# Output of a DFT surrogate for known or invented materials (not simulated directly)

We ran ML-r²SCAN on Mg₄ScSr (No. 216) and found that its states at Fermi level is 0.73 per eV per atom.

When SnSb₂Pd₇C (No. 155) is calculated with ML-r²SCAN, the states at Fermi level is 0.365 per eV per atom.

We ran ML-r²SCAN on ordered GaSb₀.₅As₀.₅ (No. 160) and found that its states at Fermi level is 0.0121 per eV per atom.

We ran ML-r²SCAN on Sn₄GaGe (No. 12) and found that its states at Fermi level is 0.378 per eV per atom.

When Pd₄IrBiAl₂Ti (No. 139) is calculated with ML-r²SCAN, the states at Fermi level is 0.389 per eV per atom.

When Mo3Mg (P4/mmm) is calculated with ML-r²SCAN, the states at Fermi level is 0.499 per eV per atom.

When Ru₂ZnP (No. 162) is calculated with ML-r²SCAN, the states at Fermi level is 0.479 per eV per atom.

When HoZn2 (P6/mmm) is calculated with ML-r²SCAN, the states at Fermi level is 0.61 per eV per atom.